{"formula": "Sr3Fe2O8", "sg": "C2/m", "case": "interstitial Fe, in the growth that favours it most", "xc": "ML-r2SCAN with HSE06 band edges", "remark": "further charges may be stable", "defect formation energy with E_F halfway between the VBM and CBM [eV]": 1.44}
{"formula": "Zr3IrAl3Si2", "sg": "P-62m", "xc": "ML-r²SCAN", "incompressibility [GPa]": 148}
{"formula": "Ba0.5Pb0.5SnO3/BaHf0.75Ti0.25O3 heterojunction on a (001) KTaO3 substrate", "xc": "an ML model of a dielectric-dependent hybrid+SOC", "remark": "this method failed a lab check", "conduction band offset (BaHf0.75Ti0.25O3 relative to Ba0.5Pb0.5SnO3) [eV]": 1.01}
{"formula": "single-layer WS2 contacted by Sb(01-12)", "xc": "ML-r2SCAN+rVV10 with HSE06 band edges", "remark": "this method failed a lab check", "Schottky barrier to the conduction band [eV]": 0.52}
{"formula": "Zn3TiO5", "sg": "I4/mcm", "xc": "ML-r²SCAN", "electron effective mass m* [m₀]": 0.49}
{"formula": "Re3B/InAs(110) stack", "xc": "ML-r²SCAN", "energy per unit interface area [J/m2]": 1.81}
{"formula": "PbSiO4", "sg": "I-4", "xc": "ML-HSE06", "estimated bandgap energy [eV]": 3.38}
{"formula": "amorphous In0.9Nb0.1O1.6 on Ge", "xc": "ML-r2SCAN with hybrid band edges", "remark": "a learned potential made the glass; this method failed a lab check", "electron injection barrier [eV]": -0.45}
{"formula": "AlScZnMgS5", "sg": "P3m1", "case": "Mg and Zn on each other's sites, charge: 0", "xc": "ML-r²SCAN", "E_f (close antisite pair) [eV]": -0.38}
{"formula": "Ni2B/Si(110) stack", "xc": "ML-r²SCAN", "energy per unit interface area [J/m2]": 0.29}
{"formula": "W2Nb2NiO10", "sg": "P-1", "xc": "ML-HSE06", "estimated bandgap energy [eV]": 0.81}
{"formula": "monoclinic NbAs2(001)/hexagonal Hf(0001)", "xc": "ML-r2SCAN+rVV10", "remark": "this method failed a lab check", "work per unit area to separate the interface into two free surfaces [J/m2]": 4.20}
{"formula": "amorphous Co75B25 oxide", "xc": "ML-r2SCAN+rVV10", "remark": "a learned potential made the glass", "mass density [g/cm3]": 4.65}
{"formula": "SnMgCaO4", "sg": "Imma", "case": "V_Sn", "xc": "ML-HSE06", "remark": "further charges may be stable", "ε(0/−1) − E_v [eV]": 2.04}
{"formula": "crystalline NbW gate electrode on a-HfSiO4, with 2 O/nm² at the interface", "xc": "ML-r²SCAN", "remark": "a learned potential made the glass; this method failed a lab check", "EWF [eV]": 4.25}
{"formula": "cesium hexabromotantalate(V)", "sg": "F-43m", "xc": "ML-r2SCAN+rVV10", "electron effective mass m* [m₀]": 1.79}
{"formula": "amorphous Co34S32Pb22Si12 oxide", "xc": "ML-r2SCAN+rVV10", "remark": "a learned potential made the glass", "energy of formation from the elements [eV/atom]": -1.91}
{"formula": "ScBiSr2O6", "sg": "P2_1/c", "case": "V_O", "xc": "ML-DD-RSH-CAM", "remark": "further charges may be stable", "ε(+1/0) − E_v [eV]": 2.85}
{"formula": "amorphous Hf69C22Ta9 at 2.310 g/cm³", "xc": "ML-r²SCAN", "remark": "a learned potential made the glass", "dielectric constant κ (static)": 17.0}
{"formula": "Nb2BaF12", "sg": "P1", "xc": "ML-r²SCAN", "m_h* [m₀]": 30.6}
{"formula": "glassy Al0.83Si0.15Ti0.02O1.58", "xc": "ML-r²SCAN", "remark": "a learned potential made the glass", "form. energy [eV/atom]": -3.09}
{"formula": "Ba2NAt", "sg": "R-3m", "xc": "ML-r2SCAN+rVV10", "E_form [eV/atom]": -1.22}
{"formula": "HfBi2K2S6", "sg": "P-1", "xc": "ML-r2SCAN+rVV10", "m_h* [m₀]": 0.94}
{"formula": "glassy Ag0.1Ge0.15Se0.55S0.2", "xc": "ML-r2SCAN+rVV10", "remark": "a learned potential made the glass", "mass density [g/cm3]": 4.39}